Output of a DFT surrogate for real and hypothetical materials

compound, symmetry, system, functional, remark, result
In2Fe3Sb4Te12, "I-4, No. 82", -, ML-r2SCAN and HSE06, -, ε_s 36.7
Fe3Si on amorphous ZrO2, -, -, ML-DFT-r2SCAN, a learned potential made the glass; this method failed a lab check, effective work function 4.26 eV
Cu2AuBe2, "I4/mmm, No. 139", -, ML-DFT-r2SCAN, -, ħω_p 7.96 eV
BaBiBO4, "P21/m, No. 11", Ba-site La (La_Ba), ML-r2SCAN with HSE06 band edges, further charges may be stable, (+/0) level relative to the valence band maximum 3.49 eV
Sb45Te8Se47 glass, -, -, ML-r2SCAN+rVV10, a learned potential made the glass, Young's modulus 20.1 GPa
Ga28Si16Sb33Te23 glass, -, -, ML-r2SCAN+rVV10, a learned potential made the glass, mass density 5.33 g/cm³
Ga16Ge69Se15 glass, -, -, ML-r2SCAN with HSE06's shift, a learned potential made the glass; this method failed a lab check, estimated Tauc optical gap 0.60 eV
Y-terminated YB2(0001) (aluminium diboride type)/Ru(0001) interface, -, -, ML-r2SCAN+rVV10, this method failed a lab check, interfacial cleavage energy 3.97 J m-2
Sr2Ca3Ta2Sb2O7, "P-31m, No. 162", -, ML-DFT-r2SCAN, -, G-modulus 45.3 GPa
Y2MnFeSi2C, "Cmc21, No. 36", -, ML-DFT-HSE06, -, estimated bandgap 0.00 eV
Ce3O (0001), "P3m1, No. 156", -, ML-DFT-r2SCAN, -, E_vac − E_F 3.32 eV
CuBSe2(110) (I-42d) covered by NbSb2(10-1) (C2/m), -, -, ML-r2SCAN+rVV10 with HSE06 band edges, this method failed a lab check, barrier height Φ_Bn 1.60 eV